Machine-learning estimates, not calculations

When substitutional B on the Hf sublattice paired with a C_i interstitial in polar orthorhombic HfO2 in Pca21 is calculated with estimated HSE06, the binding energy associated with B_Hf(-1) + C_i(-2) → B_Hf–C_i(-3) is 1.34 eV.
We ran ML-estimated HSE06 on Si on Al's site next to Si on O's site in α-Al2O3 (remark: shallow levels aren't counted) and found that its (-1/-3) level measured from the valence band maximum is 7.35 eV.